Surrogate-model predictions

With ML-predicted r2SCAN+rVV10, we obtain for Y2Si2O7(110) covered by Ir(111) (remark: this method failed a lab check: a work of adhesion's change between two substrates) a separation work of 1.09 J m-2.

Calculations on L12 NbIr3(111)/PbFCl-type LaSF(001) with ML-predicted r2SCAN+rVV10 (remark: this method failed a lab check: work of separation) yield an ideal work of separation (W_sep) of 1.99 J m-2.

With ML-predicted r2SCAN+rVV10, we obtain for N-terminated Ta2N(−12−11) covered by CuZn(110) (remark: this method has passed no lab check, and failed one on pairs that react) a separation work of 2.64 J m-2.

With ML-predicted r2SCAN+rVV10, we obtain for hexagonal Re(0001)/hexagonal WC(11-20) an ideal work of separation (W_sep) of 5.17 J m-2.

Calculations on orthorhombic TiSi(110)/cubic TaC(100) with ML-predicted r2SCAN+rVV10 yield an ideal work of separation (W_sep) of 1.75 J m-2.

With ML-predicted r2SCAN+rVV10, we obtain for anti-ThCr2Si2-type Gd2BiO2(001)/tetragonal Cr5B3(101) an ideal work of separation (W_sep) of 3.39 J m-2.

Calculations on tetragonal V8N(100)/tetragonal Y2BiO2(103) with ML-predicted r2SCAN+rVV10 yield an ideal work of separation (W_sep) of 2.61 J m-2.

Calculations on tetragonal Hf2Ge(101)/fcc Pt(111) with ML-predicted r2SCAN+rVV10 yield an ideal work of separation (W_sep) of 5.17 J m-2.

With ML-predicted r2SCAN+rVV10, we obtain for Fd-3m PrPt2(110) on I-42d CuInS2(110) (remark: this method failed a lab check: work of separation) an ideal work of separation (W_sep) of 1.91 J m-2.

Calculations on cubic CoGa(110)/fcc Pt(110) with ML-predicted r2SCAN+rVV10 yield an ideal work of separation (W_sep) of 4.25 J m-2.

With ML-predicted r2SCAN+rVV10, we obtain for RuO2(101) covered by Nb(110) (remark: this method has passed no lab check, and failed one on pairs that react) a separation work of 4.75 J m-2.

With ML-predicted r2SCAN+rVV10, we obtain for hexagonal Pm(0001)/tetragonal Co2B(211) an ideal work of separation (W_sep) of 3.6 J m-2.

Calculations on Pm-3m NbIr3(111) on P4/mmm CuAu(001) with ML-predicted r2SCAN+rVV10 yield an ideal work of separation (W_sep) of 3.99 J m-2.

With ML-predicted r2SCAN+rVV10, we obtain for fcc Co(111)/rhombohedral B6P(01-12) (remark: this method failed a lab check: work of separation) an ideal work of separation (W_sep) of 3.49 J m-2.

With ML-predicted r2SCAN+rVV10, we obtain for bcc V(110)/hexagonal MoSe2(0001) (remark: this method failed a lab check: work of separation) an ideal work of separation (W_sep) of 1.79 J m-2.

Calculations on P-31m PbSb2O6(10-11) on I4/mmm KAgO(110) with ML-predicted r2SCAN+rVV10 yield an ideal work of separation (W_sep) of 1.14 J m-2.